Crystal; Symmetry; Method; Result
Cr5Te6; P-31c; ML-DFT-r2SCAN; hyperbolic bandwidth 0.000 eV
CoTiZn3; P21/m; ML-DFT-r2SCAN; speed of sound (longitudinal) 4.78 km/s
sodium manganese pyrophosphate (Na2MnP2O7); P-1; ML-r²SCAN+U; magnetization 0.001 T
BCuMgO8RbSi2; P-1; ML-DFT-HSE06; normal-incidence reflectance below the band gap 0.0565